- AuGdSrTe3 (001) (Pnma): an ML model of the study of adsorption in HSE06 (starting from r²SCAN+rVV10's structures) S adsorption energy (HSE06) 0.07 eV